Learned estimates of DFT results for materials that may not exist (not first-principles results):

| Formula | Symmetry | System | Theory | Result |
|---|---|---|---|---|
| Bi₂Cu₂O₅ | C2/m, #12 | (203)-oriented surface | ML-r2SCAN+rVV10 | surface energy γ 0.64 J/m2 |
| lanthanum disulfide (LaS₂) | Pnma, #62 | La hopping between interstitial positions, ion charge: 1, path: the easiest | ML-HSE06 on a learned potential's paths | E_mig 0.98 eV |